Formula	Space group	Case	Method	Remark	Result
In$_{2}$SiF$_{6}$ (01$\bar{1}$2) surface	P$\bar{3}$m1	-	ML-r2SCAN	-	surface formation energy 0.13 J/m^2
Hf$_{3}$Si$_{5}$ (100) surface	I4$_{1}$/amd	-	ML-r2SCAN	-	r²SCAN adsorption energy of O -2.03 eV
Sn$_{12}$In$_{4}$Cd$_{3}$Te$_{6}$Se$_{15}$	I4/m	-	ML-r2SCAN+rVV10	-	estimated bandgap 0.20 eV
AlIr$_{5}$Zr$_{2}$	Pbam	-	ML-r2SCAN	-	intraband plasma frequency 2.96 eV
Co$_{3}$ScC (110) surface	Pm$\bar{3}$m	-	ML-r2SCAN	-	surface formation energy 2.45 J/m^2
Hg0.125Zn0.6875Cd0.1875S/Ge on AlP0.8125Sb0.1875(001)	-	-	ML-HSE06 + SOC	this method failed a lab check	valence band offset of Hg$_{0.125}$Zn$_{0.6875}$Cd$_{0.1875}$S with respect to Ge -1.90 eV
Cu$_{2}$SnTe$_{3}$(010) on Sc$_{2}$Te$_{3}$(001)	-	-	ML-r2SCAN+rVV10 with HSE06 band edges	this method failed a lab check	electron Schottky barrier 0.35 eV
SrAlNiPPd	I$\bar{4}$m2	-	ML-HSE06	-	estimated bandgap 0.00 eV
Mo$_{2}$InMnO$_{6}$	Cc	at 300 kelvin	ML-r2SCAN+U	-	κ$_{lat}$ without phonon-isotope scattering 3.00 W m⁻¹ K⁻¹
LiPoOF$_{3}$	P2$_{1}$	-	ML-r2SCAN	-	electron band mass 1.51 m_0
Cmcm BaPdS2(110) on F-43m CdSe(110), fit 2	-	-	ML-r2SCAN+rVV10 with HSE06 band edges	-	valence band offset of BaPdS$_{2}$ with respect to CdSe 0.42 eV
InTh$_{2}$Sb	R$\bar{3}$m	-	ML-r2SCAN+rVV10	-	intraband plasma frequency 2.80 eV
BeSrSi	P6$_{3}$/mmc	-	ML-r2SCAN	-	ρ(300 K) 63 μΩ·cm
HS$_{2}$IO$_{8}$	P2$_{1}$/c	-	ML-HSE06	-	estimated bandgap 4.49 eV
Ra6Ca7H26	C2/m	-	ML-HSE06	-	estimated bandgap 3.45 eV
InAgTeS	Cc	at 300 kelvin	ML-r2SCAN+rVV10	-	κ$_{lat}$ without phonon-isotope scattering 0.83 W m⁻¹ K⁻¹